ML-r2SCAN+U gives triclinic ordered Ca3KAlZr1.75Ti0.25WO12 (P1) a mass density of 4.78 g cm⁻³. ML-r²SCAN predicts that Ba2InGe3 (Cm) has a mass density of 5.65 g cm⁻³. ML-r2SCAN+rVV10 predicts that tetragonal ordered AgI0.25Br0.5Cl0.25 (I-42m) has a mass density of 5.38 g cm⁻³. ML-r²SCAN gives tetragonal NaY2Al3Si2O12 (I4_1/acd) a mass density of 4.17 g cm⁻³. ML-HSE06+D3 predicts that Sn8(CAsTe)(SCAs)7Ti8 (Cm) has a mass density of 5.45 g cm⁻³. ML-r²SCAN predicts that Li5Ca7Mn11 (R3) has a mass density of 2.91 g cm⁻³. ML-r²SCAN predicts that tetragonal LaRh2Ni5U4 (I4/mmm) has a mass density of 12.2 g cm⁻³. ML-r²SCAN predicts that Hf3Sn11Bi7WO41 (C2) has a mass density of 8.33 g cm⁻³.